{"compound": "NaPtVS4", "space_group": "P42/mnm", "system": "(103) surface", "method": "ML-r²SCAN+rVV10", "valence band maximum below the vacuum level [eV]": 5.42}
{"compound": "Y₃CuZn₃", "space_group": "No. 12", "system": "(510) surface plane", "method": "ML-DFT-r2SCAN", "surface energy [J m-2]": 1.17}